Estimates for ideal, clean interfaces

surrogate r2SCAN+rVV10 run on B-terminated scandium diboride (11−21)/cobalt aluminide (110) interface (remark: this method has passed no lab check, and failed one on pairs that react) finished: reversible work per unit area to separate the interface into two free surfaces = 4.1 J m-2
surrogate r2SCAN+rVV10 run on I-4 ZnAl2Se4(100) on Fm-3m KF(100) finished: work per unit area to separate the interface into two free surfaces = 0.2 J m-2
surrogate r2SCAN+rVV10 run on silicon(100) (Fd-3m)/silicon diselenide (010) (Ibam) stack finished: work per unit area to separate the interface into two free surfaces = 0.5 J m-2
surrogate r2SCAN+rVV10 run on niobium gallium carbide (0001) (P6_3/mmc)/beryllium oxide (0001)B (P6_3mc) stack (remark: this method failed a lab check: work of separation) finished: work per unit area to separate the interface into two free surfaces = 2.2 J m-2
surrogate r2SCAN+rVV10 run on tantalum digermanide (10-10) (P6_222)/aluminum fluoride (01-12) (R-3c) stack (remark: this method failed a lab check: work of separation) finished: work per unit area to separate the interface into two free surfaces = 0.8 J m-2
surrogate r2SCAN+rVV10 run on Im-3m K(100) on Pm-3m Cu3Au(100) finished: work per unit area to separate the interface into two free surfaces = 1.2 J m-2
surrogate r2SCAN+rVV10 run on bixbyite-structured indium oxide (110)/titanium aluminide (101) interface (remark: this method failed a lab check: a work of adhesion's change between two substrates) finished: reversible work per unit area to separate the interface into two free surfaces = 3 J m-2
surrogate r2SCAN+rVV10 run on Ni3Sn4(20-1) (C2/m)/praseodymium oxysulfide (0001) (P-3m1) stack (remark: this method failed a lab check: work of separation) finished: work per unit area to separate the interface into two free surfaces = 0.9 J m-2
surrogate r2SCAN+rVV10 run on P-6m2 MoP(10-11) on F-43m GaSb(110) (remark: this method failed a lab check: work of separation) finished: work per unit area to separate the interface into two free surfaces = 1.9 J m-2
surrogate r2SCAN+rVV10 run on strontium(10-10) (P6_3/mmc)/cobalt(111) (Fm-3m) stack finished: work per unit area to separate the interface into two free surfaces = 2.2 J m-2
surrogate r2SCAN+rVV10 run on HfW2(110) (Fd-3m)/indium phosphide (110) (F-43m) stack (remark: this method failed a lab check: work of separation) finished: work per unit area to separate the interface into two free surfaces = 3.2 J m-2
surrogate r2SCAN+rVV10 run on P63/mcm Mn5Ge3(10-10) on P4/nmm WO3(001) (remark: this method failed a lab check: work of separation) finished: work per unit area to separate the interface into two free surfaces = 1 J m-2
surrogate r2SCAN+rVV10 run on NbIr3(111) (Pm-3m)/sodium chloride (100) (Fm-3m) stack (remark: this method failed a lab check: work of separation) finished: work per unit area to separate the interface into two free surfaces = 0.5 J m-2
surrogate r2SCAN+rVV10 run on tungsten diphosphide (010) (Cmc2_1)/dizirconium silicide (001) (I4/mcm) stack finished: work per unit area to separate the interface into two free surfaces = 3.7 J m-2
surrogate r2SCAN+rVV10 run on Nb3Si(100) (P4_2/n)/gold(100) (Fm-3m) stack finished: work per unit area to separate the interface into two free surfaces = 3.5 J m-2
surrogate r2SCAN+rVV10 run on lanthanum tristannide (110) (Pm-3m)/ZrGeTe4(010) (Cmc2_1) stack (remark: this method failed a lab check: work of separation) finished: work per unit area to separate the interface into two free surfaces = 0.7 J m-2
surrogate r2SCAN+rVV10 run on magnesium iodide (0001) (P-3m1)/thorium tetrachloride (101) (I4_1/amd) stack finished: work per unit area to separate the interface into two free surfaces = 0.2 J m-2
surrogate r2SCAN+rVV10 run on LiGa(111) (Fd-3m)/Gd2BiO2(103) (I4/mmm) stack finished: work per unit area to separate the interface into two free surfaces = 0.9 J m-2
surrogate r2SCAN+rVV10 run on β-gallia-structured alumina(100)/lead(111) interface (remark: this method failed a lab check: a work of adhesion's change between two substrates) finished: reversible work per unit area to separate the interface into two free surfaces = 0.4 J m-2
surrogate r2SCAN+rVV10 run on zinc aluminate (100) (Fd-3m)/rubidium manganese fluoride (100) (Pm-3m) stack finished: work per unit area to separate the interface into two free surfaces = 1.9 J m-2
surrogate r2SCAN+rVV10 run on P4/mmm FePt(100) on R-3m TlSbTe2(11-20) (remark: this method failed a lab check: work of separation) finished: work per unit area to separate the interface into two free surfaces = 1.8 J m-2
surrogate r2SCAN+rVV10 run on P63/mmc Zr3Al3C5(0001) on P63/mmc Ti2AlN(0001) finished: work per unit area to separate the interface into two free surfaces = 3.8 J m-2
surrogate r2SCAN+rVV10 run on diplatinum silicide (100) (I4/mmm)/InGaP2(001) (P-4m2) [zincblende (100)] stack (remark: this method failed a lab check: work of separation) finished: work per unit area to separate the interface into two free surfaces = 1.6 J m-2
surrogate r2SCAN+rVV10 run on Co(0001) on Ti5Si3(10−10) (Mn5Si3 structure) (remark: this method has passed no lab check, and failed one on pairs that react) finished: reversible work per unit area to separate the interface into two free surfaces = 4.4 J m-2